Surrogate-model predictions

crystal; system; theory; result
α-Ge; C–Pd defect pair (C_Ge–Pd_Ge); ML-predicted hybrid DFT (HSE06); binding energy E_b ((C_Ge-Pd_Ge)× from C_Ge× + Pd_Ge×, > 0 is attractive) 0.46 eV
antiferrodistortive TiSrO₃; Cd–Mg defect pair (Cd_Sr–Mg_Ti); surrogate hybrid DFT (HSE06); binding energy E_b (neutral pair from neutral constituents, > 0 is attractive) 0.25 eV
polar orthorhombic HfO₂; diffusion of the As_Hf-V_Hf complex, 3- charge state; ML-DFT (r2SCAN); migration barrier 2.99 eV
w-AlN; C–I defect pair (C_N–I_N); ML-estimated hybrid DFT (HSE06); binding energy E_b ((C_N-I_N)•• from C_N× + I_N••, > 0 is attractive) 0.49 eV